Calculated results with some random noise added

| Formula | Symmetry | System | Method | Remark | Result |
|---|---|---|---|---|---|
| ZnS | - | Cu on Zn moving with a neighbouring V_Zn [-2], zinc-blende, unpaired electrons: 1 | approximate r2SCAN | - | energy barrier for diffusion (excluding formation) (in all three dimensions) 1.81 eV |
| Si | - | Zr interstitial in the +1 charge state, diamond-cubic, unpaired electrons: 3 | approximate HSE06 | If the spin changes on the way, to 1 unpaired electrons, the barrier in r2SCAN could be as low as 2.15 eV; If the spin changes on the way, to 1 unpaired electrons, the barrier in HSE06 could be as low as 2.20 eV | activation energy for migration (in all three dimensions) 2.55 eV |
| 4H-SiC | - | O_Si-V_Si pair with charge 0, unpaired electrons: 2 | approximate HSE06 | In r2SCAN the search met a form with two or more host atoms on other elements' sites, 5.6 eV under the path's top; The r2SCAN search in 96 sites also met a path whose top is at only about 6.6 eV; If the spin changes on the way, to 0 unpaired electrons, the barrier in r2SCAN could be as low as 5.44 eV; If the spin changes on the way, to 0 unpaired electrons, the barrier in HSE06 could be as low as 5.82 eV, or lower if opposite spins part; In r2SCAN, in the smaller cell, this record's own spin lies at only 6.23 eV at the highest saddle of the path with 0 unpaired electrons | rate-limiting migration barrier (within the (0 0 1) plane) 7.53 eV |
| rhombohedral LiTaO3 | - | Zr_int, q = +4 | approximate HSE06 | The r2SCAN search in the smaller supercell gave a path whose top lies 0.2 eV above this path's highest saddle in that same cell; In r2SCAN the search met a form with two or more host atoms on other elements' sites, 1.7 eV under the path's top | activation energy for migration (in all three dimensions) 4.05 eV |
| GeO2 | P42/mnm | diffusing Cu interstitials, q = +1, rutile | approximate r2SCAN | - | activation energy for migration (along [0 0 1]) 0.47 eV |
| zinc-blende GaSb | - | +1 state of Cr in interstitial configuration, unpaired electrons: 5 | approximate HSE06 | - | energy barrier for diffusion (excluding formation) (in all three dimensions) 0.18 eV |